Crystal  Space group  Case  Method  Remark  Result
VSi on amorphous Al2O3  -  -  ML-r2SCAN meta-GGA  a learned potential made the glass; this method failed a lab check  effective gate work function φm,eff 4.22 eV
Mn2Nb2O7 (manganese niobium oxide)  C2/m, no. 12  (021) surface plane  ML-r²SCAN+U  -  E_surf 0.75 J/m²
Na4HfTe4 (sodium hafnium telluride)  P42/nmc, no. 137  (110) surface plane  ML-r²SCAN+rVV10  -  E_surf 0.27 J/m²
junction between GaAs0.1875Sb0.8125 and GaAs0.8125Sb0.1875, (001) orientation, at the in-plane lattice constant of InP  -  -  ML-HSE06 + spin-orbit coupling  this method failed a lab check  Ev(GaAs0.1875Sb0.8125) - Ev(GaAs0.8125Sb0.1875) 0.39 eV